Within ML-DFT (r2SCAN), CsSbO3 in Pbcm (at 300 K) is found to have a monoisotopic lattice thermal conductivity of 1.42 W m-1 K-1.
Sr2YSbO6 in Pmm2 (at T = 300 K) was studied in ML-DFT (r2SCAN), where its monoisotopic lattice thermal conductivity equals 3.01 W m-1 K-1.
Within ML-DFT (r2SCAN), Rb2In2PbWO9 in R-3m is found to have a r2SCAN-BTE orientationally averaged lattice thermal conductivity at 300 K in the isotopically pure limit of 3.14 W m-1 K-1.
Sr5GeS6 in C2/m (at T = 300 K) was studied in ML-r²SCAN+rVV10, where its monoisotopic lattice thermal conductivity equals 1.59 W m-1 K-1.
Within ML-DFT (r2SCAN), Be2CdIn2TeS4 in P21 is found to have a r2SCAN-BTE orientationally averaged lattice thermal conductivity at 300 K in the isotopically pure limit of 4.6 W m-1 K-1.
Within ML-r²SCAN+rVV10, KYGeS4 in P21 (at 300 K) is found to have a monoisotopic lattice thermal conductivity of 1.16 W m-1 K-1.
Within ML-DFT (r2SCAN), Li3Th2Si9Sb3Te23 in C2/m is found to have a r2SCAN-BTE orientationally averaged lattice thermal conductivity at 300 K in the isotopically pure limit of 0.62 W m-1 K-1.
Si5As3IrSe6O13 in I-4 (at T = 300 K) was studied in ML-DFT (r2SCAN), where its monoisotopic lattice thermal conductivity equals 1.46 W m-1 K-1.